Estimated by a model fitted to DFT

## wurtzite AlN [P63mc], nearest-neighbor pair of a Zr_Al substitution and O on the N site
ML-estimated HSE06 results
equilibrium binding energy at the conduction band's bottom: 1.5 eV

## monoclinic HfO2, beryllium atom occupying a hafnium site paired with rhenium replacing a hafnium atom
ML-predicted HSE06 results
binding energy with the Fermi level at mid-gap: 1.05 eV

## β-Ga2O3, Sn_Ga-Ga_i complex
estimated HSE06 results
binding energy (positive if they attract) (Fermi level at the host's own trapped hole's level): -1.18 eV

## cubic BAs, C substituting for As directly beside the Fe_i defect
estimated HSE06 results
binding energy of the -1 complex: 0.4 eV

## cuprite (Cu2O), interstitial Li next to interstitial N
ML-estimated HSE06 results
binding energy (positive if they attract) (between neutral defects): 1.92 eV

## 2H-WSe2, 1NN complex of S substituting for Se with Ti occupying one W site
estimated HSE06 results
pair binding energy at total charge -2: 0.07 eV

## low quartz (SiO2), Ba_Si substitutional defect and a single F interstitial on neighbouring sites
surrogate HSE06 results
binding energy (positive if they attract) (Ba_Si(+1) + F_i(+1) → Ba_Si–F_i(+2)): 2.26 eV

## 4H-SiC, P on C's site next to S on Si's site
ML-HSE06 results
complex binding energy, P_C(+1) + S_Si(+1) → P_C–S_Si(+2): -0.04 eV

## wurtzite BeO [P63mc], As on O's site next to interstitial N
ML-estimated HSE06 results
binding energy (Fermi level at the conduction band's bottom): -0.63 eV

## zinc-blende CdTe, complex of B replacing a Cd atom and In substituting for Cd
estimated HSE06 results
binding energy (Fermi level at the valence band's top): -0.16 eV

## zinc-blende ZnS, Be_Zn-Fe_i complex
ML-HSE06 results
pair binding energy at total charge +2: 0.42 eV

## InGaZnO4 [P2/m], one Sc atom in place of a host Ga atom paired with the Zn_Ga substitutional defect at nearest-neighbour distance, an ordered alloy
surrogate HSE06 results
binding energy (positive if they attract) (Sc_Ga(0) + Zn_Ga(0) → Sc_Ga–Zn_Ga(0)): 0.07 eV

## silicon, Be on Si's site next to Bi on Si's site
ML-predicted HSE06 results
binding energy (positive if they attract) (Fermi level at the conduction band's bottom): 1.19 eV

## wurtzite ZnO [P63mc], Se_O-Zn_i complex
ML-predicted HSE06 results
E_B (neutral): 0.29 eV

## monoclinic ZrO2, Mg on Zr's site next to S on O's site
ML-HSE06 results
binding energy (positive if they attract) (Fermi level at the conduction band's bottom): 0.72 eV

## anatase TiO2 [I41/amd], Te on O's site next to interstitial vanadium (V, which isn't a vacancy)
estimated HSE results
E$_{b}$ (energy released on pairing) for Te$_\text{O}^{0}$ + vanadium$_\text{i}^{3+}$ → (Te$_\text{O}$-vanadium$_\text{i}$)$^{3+}$: 0.21 eV

## C [Fd-3m], S_C-Fe_i pair
ML-HSE06 results
neutral binding energy: 2.54 eV

## bixbyite In2O3, S_O-Sn_In pair
surrogate HSE06 results
association energy for S_O(+4) + Sn_In(+1) → S_O–Sn_In(+5): -1.43 eV

## Si2N2O [Cmc21], vacancy on the Si site beside La in place of one Si atom
surrogate HSE06 results
binding energy of the +1 complex: 3.05 eV

## corundum (Al$_2$O$_3$), complex formed by the manganese interstitial and the vanadium interstitial
ML-HSE06 results
binding energy (positive if they attract) (between neutral defects): 1.41 eV

## wurtzite GaN, Be_Ga-Nb_Ga pair
ML-estimated HSE06 results
association energy for Be_Ga(-1) + Nb_Ga(0) → Be_Ga–Nb_Ga(-1): 0.17 eV

## litharge-type SnO, Hf_Sn-N_i complex
ML-estimated HSE06 results
pair binding energy at total charge +1: 0.39 eV

## quartz-type GeO2, nearest-neighbor pair of Sn in place of one Ge atom and B on the Ge site
ML-estimated HSE06 results
neutral binding energy: 0.29 eV

## BN [F-43m], Si at a site normally held by B as a nearest neighbour of interstitial C
surrogate HSE06 results
complex binding energy with E_F at the valence band's top: -1.39 eV